Estimated by a model fitted to DFT

We ran ML-r2SCAN+rVV10 on Ta2GaC(0001) [P63/mmc] deposited on Pt2Si(112) [I4/mmm] and found that its work of separation is 4.63 J/m².

When P41212 SiO2(001) on P4/nmm BaHI(001) is calculated with ML-r2SCAN+rVV10, the work of separation is 0.56 J/m².